According to ML-HSE, LiAg3O4 (lithium silver oxide) (Pm-3n, cubic) has an estimated Eg of 0.0 eV. At the ML-r²SCAN level, SrYScS4 (strontium yttrium scandium sulfide) (Pnma, orthorhombic) shows an isotopically pure average lattice thermal conductivity at 300 K (r2SCAN, BTE) of 2.7 W/(m K). According to ML-r²SCAN, the (20-1) facet of Ti-Ta-Mo compound Ti4TaMo (C2/m, monoclinic) has a WF of 3.6 eV. At the ML-r²SCAN level, Nb3Tc on top of Al2O3, with 7 interfacial O atoms per nm² (remark: a learned potential made the glass; this method failed a lab check) shows a WF_eff of 4.5 eV.